## Au(100)/BiOBr monolayer
ML-r²SCAN+rVV10 results
ideal work of separation (unrelaxed): 0.4 J m-2

## monolayer SnSe2 on Au(100)
ML-r²SCAN+rVV10 results
ideal work of separation (unrelaxed): 1.0 J m-2

## monolayer PtS2 on 1T-TaSe2
ML-r²SCAN+rVV10 results
ideal work of separation (unrelaxed): 0.3 J m-2

## monolayer MoSe2 on VTe2
ML-r²SCAN+rVV10 results
ideal work of separation (unrelaxed): 0.3 J m-2

## 1T-TaS₂/GaSe monolayer
ML-r²SCAN+rVV10 results
ideal work of separation (unrelaxed): 0.3 J m-2

## PtTe₂/GeS monolayer
ML-r²SCAN+rVV10 results
ideal work of separation (unrelaxed): 0.3 J m-2

## monolayer GeS on Ta2Se
ML-r²SCAN+rVV10 results
ideal work of separation (unrelaxed): 0.3 J m-2

## monolayer WSe2 on Ti(10-11)
ML-r²SCAN+rVV10 results
ideal work of separation (unrelaxed): 1.9 J m-2

## Cu₃Au(111)/arsenene monolayer
ML-r²SCAN+rVV10 results
ideal work of separation (unrelaxed): 1.1 J m-2

## TaC(100)/BiOBr monolayer
ML-r²SCAN+rVV10 results
ideal work of separation (unrelaxed): 0.5 J m-2

## monolayer WSe2 on Y(10-10)
ML-r²SCAN+rVV10 results
ideal work of separation (unrelaxed): 1.9 J m-2

## Bi(011̄2)/Bi₂Se₃ monolayer
ML-r²SCAN+rVV10 results
ideal work of separation (unrelaxed): 0.4 J m-2

## WSi₂(110)/α-In₂Se₃ monolayer (octahedral In down)
ML-r²SCAN+rVV10 results
ideal work of separation (unrelaxed): 1.4 J m-2

## monolayer WSSe (S side down) on VTe2
ML-r²SCAN+rVV10 results
ideal work of separation (unrelaxed): 0.3 J m-2

## monolayer SnS2 on Ag(110)
ML-r²SCAN+rVV10 results
ideal work of separation (unrelaxed): 0.9 J m-2

## RuO₂(110)/α-In₂Se₃ monolayer (octahedral In down)
ML-r²SCAN+rVV10 results
ideal work of separation (unrelaxed): 0.5 J m-2